Rough figures, taken from calculations and perturbed at random.

At the approximate HSE06 hybrid DFT level, the migration barrier for 3D diffusion for Mo interstitial migration in TiO$_2$ (I4$_1$/amd, anatase, 6+ charge state) is 2.4 eV.
The approximate r2SCAN meta-GGA result for the E$_m$ along [0 0 1] of As interstitial migration in SiO$_2$ (P3$_2$21, α-quartz, 1- charge state) is about 1.03 eV.
In this work, the E$_m$ along [0 0 1] for Zn interstitial migration in GeO$_2$ (P3$_1$21, α-quartz, 2+ charge state) at the approximate r2SCAN meta-GGA level is 0.13 eV.
In the case of Si interstitial migration in HfO$_2$ (P2$_1$/c, monoclinic, 4+ charge state), the energy barrier for migration within the (1 0 0) plane from approximate r2SCAN meta-GGA is about 2.86 eV.
The approximate r2SCAN meta-GGA result for the migration barrier for 3D diffusion of the Pd–vacancy pair moving on the Ir sublattice in Ir is about 2.54 eV.
Our approximate r2SCAN meta-GGA estimate of the E$_m$ along [0 0 1] for Pt migration by the interstitial mechanism in HfSiO4 (I41/amd, zircon-type, charge +2) is about 1.27 eV.
Density functional theory with approximate HSE06 hybrid DFT puts the migration barrier for 3D diffusion for Cl migration by the interstitial mechanism in SrTiO3 (I4/mcm, tetragonal, charge +1) at 1.78 eV.
In the case of Ti interstitial migration in Ga$_2$O$_3$ (C2/m, β-phase, 4+ charge state), the E$_m$ along [0 0 1] from approximate r2SCAN meta-GGA is about 0.67 eV.
With approximate r2SCAN meta-GGA, the E$_m$ along [0 0 1] for S migration by the interstitial mechanism in SnO2 (P42/mnm, rutile, charge +2) is about 1.9 eV.
Within the approximate r2SCAN meta-GGA approximation, the migration barrier for 3D diffusion for C interstitial migration in Cu takes the value about 1.1 eV.
Based on approximate HSE06 hybrid DFT, the energy barrier for migration within the (0 0 1) plane for the Sc–vacancy pair moving on the Be sublattice in BeO (P6$_3$mc, wurtzite, 1- charge state) is estimated at about 2.50 eV.
This section concerns Y migration by the vacancy mechanism in GaP (F-43m, zinc-blende, on Ga's site, paired with a vacancy of Ga, charge -3), whose migration barrier for 3D diffusion in approximate HSE06 hybrid DFT is about 2.6 eV.
Using approximate r2SCAN meta-GGA, we find that the E$_m$ along [0 0 1] for Pt interstitial migration in TiO$_2$ (P4$_2$/mnm, rutile, 2+ charge state) is 1.06 eV.
Note on Ta interstitial migration in Y$_2$O$_3$ (Ia$\bar{3}$, bixbyite, 5+ charge state) (remark: r2SCAN's barrier changed by -0.42 eV from the smaller supercell to the larger, so it may not be converged in the cell's size; In r2SCAN a form with the displaced host atom further from the guest, or the host further rearranged, lies up to 0.8 eV below the lowest compact form): migration barrier for 3D diffusion with approximate HSE06 hybrid DFT is about 1.8 eV.
Note on P migration by the interstitial mechanism in ZnSe (F-43m, zinc-blende, charge +1): migration barrier for 3D diffusion with approximate HSE06 hybrid DFT is 0.7 eV.
